Rough figures, taken from calculations and perturbed at random.

The value we adopt for the approximate r²SCAN barrier to long-range migration in three dimensions of bromine hopping between interstitial positions in zinc sulphide (F-43m, zinc-blende, q = -1) is 0.62 eV.
Density functional theory with approximate HSE puts the complex binding energy for F(O)′ + Mg(Hf)′′ ⇌ (F(O)-Mg(Hf))′′′ (positive = bound) for F on O's site next to Mg on Hf's site in HfO2 (Pca21) at about 0.6 eV.
Checked the approximate r2SCAN+rVV10 work of separation per unit area for P-4m2 InGaP2(112) [zincblende (110)] on Fd-3m MgAl2O4(110) and got 1.12 J m-2.
Evaluating the barrier to migration in the [0 1 0] direction for arsenic hopping between interstitial positions in germania (P42/mnm, rutile, q = +3) with approximate HSE gives about 1.89 eV.
